Neural-network predictions for materials that may not exist (not calculations).

crystal  symmetry  functional  mean electron mass [m_e]
In3 Sc1 Se6  P21/m  ML-r²SCAN+rVV10  0.33
Cl6 Fr2 Na1 Np1  Fm-3m  ML-r²SCAN+U+rVV10  16.9
Bi2 P3 Sc1 Sr5 Zn1  Cm  ML-r²SCAN+rVV10  0.72
Ca1 Mg1 Mn3 Mo1 O9  P21/c  ML-r²SCAN+U  2.17
H32C15N4Cl2  P3m1  ML-r²SCAN+rVV10  2.32
In4 Na6 O27 S6 Ti13  C2/m  ML-r2SCAN  3.5
C6H12SiS14P2  P-1  ML-r²SCAN+U+rVV10  3.6
Fr3MgCa2Cl9  P-3m1  ML-r²SCAN+rVV10  0.39